Values estimated by a neural network for materials that may not exist:

We ran ML-r2SCAN on Ti4MoPd3 (space group Pmmm) and found that its reflectivity (450 nm) is 51.8 %.

We ran ML-r2SCAN on orthorhombic La2YSc2AlOs (space group Cmcm) and found that its reflectivity (450 nm) is 51.5 %.

When HfAlNi6Pt10 (space group P-1) is calculated with ML-r2SCAN, the reflectivity (450 nm) is 59.5 %.

We ran ML-r2SCAN+rVV10 on tetragonal Lu2HSe (space group P4/nmm) and found that its reflectivity (450 nm) is 30.9 %.

When monoclinic Mg2In4Si5Pd5 (space group Pm) is calculated with ML-r2SCAN, the reflectivity (450 nm) is 58.0 %.

When rhombohedral BaY(BO3)2 (space group R-3) is calculated with ML-r2SCAN, the reflectivity (450 nm) is 5.0 %.

We ran ML-r2SCAN on tetragonal HfPt8 (space group I4/mmm) and found that its reflectivity (450 nm) is 58.1 %.

When orthorhombic Y9Sc2AlGaPt2 (space group Amm2) is calculated with ML-r2SCAN, the reflectivity (450 nm) is 48.2 %.